Surrogate-model predictions

a film of cubic MgPd(110) on body-centered cubic Nb(100) was studied in ML-predicted r²SCAN+rVV10, where its work of separation equals 2.9 J/m².
Within ML-predicted r²SCAN+rVV10, a film of L12 ScRh3(111) on hexagonal Cr2AlC(0001) is found to have a work of separation of 5.5 J/m².
Within ML-predicted r²SCAN+rVV10, a film of hexagonal YSi2(11-20) on orthorhombic HfSi2(021) is found to have a work of separation of 1.8 J/m².
a film of cubic ScAl3(110) on hexagonal SrPd5(10-10) was studied in ML-predicted r²SCAN+rVV10, where its work of separation equals 4.4 J/m².
a film of cubic NdSe(100) on orthorhombic CaNb2O4(100) was studied in ML-predicted r²SCAN+rVV10 (remark: this method failed a lab check: work of separation), where its work of separation equals 1.1 J/m².
P-6m2 WC(10-10) on Fm-3m VH2(110) was studied in ML-predicted r²SCAN+rVV10, where its work of separation equals 4.4 J/m².
a film of C15 PrPt2(110) on MoSi2-type OsAl2(101) was studied in ML-predicted r²SCAN+rVV10 (remark: this method failed a lab check: work of separation), where its work of separation equals 3.5 J/m².
a film of monoclinic Nb6C5(11-1) on tetragonal MnIr(101) was studied in ML-predicted r²SCAN+rVV10, where its work of separation equals 3.4 J/m².